Learned estimates of DFT results for real and hypothetical materials

Calculations on V(110) on TeO2(101) (paratellurite structure) with ML-r2SCAN+rVV10 (remark: this method failed a lab check) yield a work of separation of 4.89 J/m².